Surrogate-model predictions

ML-estimated r2SCAN gives Cr hopping between interstitial positions in rhombohedral yttrium oxyfluoride in R-3m, rhombohedral (+2 charge state) a migration barrier of 1.94 eV.

estimated r2SCAN gives Ge hopping between interstitial positions in zinc-blende ZnTe in F-43m, cubic (+4 charge state) a migration barrier of 1.29 eV.

ML-r2SCAN gives F hopping between interstitial positions in 3C-silicon carbide in F-43m, cubic (+1 charge state) a migration barrier of 2.35 eV.

surrogate HSE06 gives P_Al–Ti_Al in w-aluminum nitride a binding energy ((P_Al–Ti_Al)[+] formed from P_Al[+] + Ti_Al[0], positive if bound) of 0.91 eV.

ML-HSE06 gives Ca_Al–Mo_Al in alpha-alumina in R-3c, rhombohedral (remark: shallow levels aren't counted) an E(0/-) - E_VBM of 4.83 eV.

ML-predicted HSE06 predicts that Te on O's site next to interstitial Fe in monoclinic HfO2 in P21/c (remark: shallow levels aren't counted) has an E(8+/7+) - E_VBM of 0.26 eV.

ML-HSE06 predicts that Te_Ge–Li_i in germanium-I has a binding energy ((Te_Ge–Li_i)[+] formed from Te_Ge[2+] + Li_i[+] + 2 e⁻, positive if bound) of 0.06 eV.

surrogate HSE06 gives Sr_Zr–Fe_i in monoclinic HZO (HfZrO4) in Pc, monoclinic (long-range-ordered alloy) (remark: shallow levels aren't counted) an E(0/-) - E_VBM of 2.92 eV.